Estimated by a model fitted to DFT

We ran ML-predicted r2SCAN+rVV10 on a film of zinc-blende BeTe(111)B on hexagonal ZnS(0001)A and found that its work of separation is 2.07 J/m².
We ran ML-predicted r2SCAN+rVV10 on P63/mmc AgAlO2(10-10) on P3121 BaZnO2(01-12) and found that its work of separation is 1.03 J/m².
When a film of cubic CoGa(110) on hexagonal WS2(0001) is calculated with ML-predicted r2SCAN+rVV10 (remark: this method failed a lab check: work of separation), the work of separation is 0.56 J/m².
When a film of TaN(10-11) [P-6m2] on fluorite-type PtIn2(111) is calculated with ML-predicted r2SCAN+rVV10, the work of separation is 3 J/m².
When a film of fcc Ni(111) on hexagonal Hf(10-11) is calculated with ML-predicted r2SCAN+rVV10, the work of separation is 4.7 J/m².
When F-43m CuI(100) on F-43m AlSb(110) is calculated with ML-predicted r2SCAN+rVV10, the work of separation is 0.42 J/m².
When a film of cubic KMgF3(100) on zinc-blende BeTe(100) is calculated with ML-predicted r2SCAN+rVV10, the work of separation is 1.07 J/m².
When a film of fcc Pd(100) on orthorhombic PdSi(011) is calculated with ML-predicted r2SCAN+rVV10, the work of separation is 3.93 J/m².